# Neural-network predictions (not calculations)

We ran ML-r2SCAN on Ni8ON7 [Fm-3m] and found that its direction-averaged coefficient of linear thermal expansion (CLTE) at 300 K is 8 10⁻⁶/K.